| Crystal | Space group | Method | Result |
|---|---|---|---|
| RbBaNbO₄ | P4/nmm | ML-HSE06 hybrid DFT | predicted band gap 3.17 eV |
| CuAu(101) coating on Sr-terminated SrHfO₃(010) (orthorhombic perovskite structure) | - | ML-r²SCAN+rVV10 with HSE06 band edges | Ec − EF at the interface 3.04 eV |
| AsPH₁₂N₂O₆ | P1 | ML-HSE06 hybrid DFT | predicted band gap 6.48 eV |
| Ti-doped Ir at 700 K | - | ML-r2SCAN meta-GGA | intergranular segregation free energy -0.20 eV |